Machine-learning estimates, not calculations

With ML-predicted r2SCAN+rVV10, we obtain for Cmcm CrB(021) on Pm-3m ScAl3(111) a W_sep of 4.7 J/m^2.
Calculations on a film of fcc Rh(111) on hexagonal GaN(10-10) with ML-predicted r2SCAN+rVV10 (remark: this method failed a lab check: work of separation) yield a W_sep of 2.6 J/m^2.
With ML-predicted r2SCAN+rVV10, we obtain for a film of rhombohedral As(0001) on hexagonal SrAgP(0001) (remark: this method failed a lab check: work of separation) a W_sep of 0.72 J/m^2.
Calculations on the LiTaO3(11−20)–Ga(010) interface with ML-predicted r2SCAN+rVV10 (remark: this method failed a lab check: a work of adhesion's change between two substrates) yield a W_sep of 0.88 J/m^2.